Estimates, from a fitted model

# ML-estimated static permittivity; ML-estimated Debye temperature Θ_D [K]; ML-estimated energy gap [electron volts]; ML-estimated highest phonon frequency [cm⁻¹]
Sr0.1Ba1.9InTaLa0.036O6.054: 25.9 431 4.18 801
Fm-3m Ba0.4Sr1.6InNbLa0.036O6.054: 29.3 457 3.61 812
Sr0.16Ca1.84La0.018TbTaO6.04: 25.7 459 4.61 787
Sr6Mn2P6O25: 8.2 423 2.50 1163
KLiRuO3: 13.5 335 0.60 727
SrZrSe3: 42.5 241 1.23 248
Fm-3m Rb2MgTiO4: 8.4 334 4.96 805
CaZr(GeO3)3: 10.7 457 5.34 907
Fe2W3O8: 14.6 381 1.10 778
Rb3DyGe2O7: 8.9 308 4.80 839
SrBr0.1Cl1.9: 7.3 241 7.36 205
Fm-3m Ca2AlTaO6: 24.3 588 4.96 881
SbF5: 4.89 234 6.38 745
SrZnSn2BF11: 12.5 250 5.25 837
K2SiGe3O9: 8.1 489 5.25 1023
SrSnGeO5: 14.1 414 4.26 861
Bi0.41Er0.59VO4: 21.9 359 2.70 902
Sc0.5Y1.5W3O12: 8.8 307 4.16 1006
I4/m Ba2DyNbCe0.018O3.02S3.02: 32.0 302 2.07 686
Rb3Tm(AsO4)2: 9.4 305 5.27 912
Al0.6Fe0.4F3: 6.1 513 4.69 712
KEuNb2O7: 36.6 400 3.00 877
Sr2TmFe3O8: 21.9 459 2.03 695
CoAg2PtO4: 10.8 274 1.53 634